Estimates, from a fitted model

For each compound: ML-estimated bandgap [electron volts]; ML-estimated highest phonon frequency [THz]
Mg2.99Sm0.01Sb2 0.8, 7.4
In2SiTe 1.0, 11
CsPbI1.91Br1.09 (Pnma) 2.0, 3.9
TlC6SF5 3.4, 50
BaPO3 6.6, 32
KRuSCl2O6 1.9, 34
Ti0.0194S2Pt0.9506 0.9, 11
V2Zn2Ru2O11 (No. 11) 1.3, 27
C24H26N2Se2S2 2.3, 96
Sn0.9Cu0.1O2 3.5, 24
Sc2HgSe4 (No. 227) 1.0, 8.2
CuLaSCl2 2.9, 9.4
RbZn2Cr2FO8 2.4, 29
WSe1.87Te0.13 1.5, 9.5
AlAs2S4 2.3, 15
Tm0.995Eu0.005PO4 8.7, 32
LaSeI 2.9, 5.5
BaYGe4N7 3.5, 27
Rb2Pd0.25Eu0.75S10 1.7, 15
CrAsS4 1.2, 14
SrNb2Bi1.9Ir0.1O9 3.4, 27
Cd(AlH4)2 4.8, 64
La1.65Sb0.35Te1.7S1.3 (No. 166) 0.9, 8.2
V2TePbO8 (No. 62) 2.5, 28
Mn2ZnBr6 4.7, 7.4
Al3AgSb2Te2 1.4, 11
RbSrGdTe3 2.4, 4.8
Ta2.1Nb0.9Bi7O18 3.0, 26
BiO0.05Te0.95I 0.45, 6.2
As0.36P0.64 0.25, 13
GdTaTl2Ag2S6 1.6, 11
ZnO0.95F0.05 3.4, 17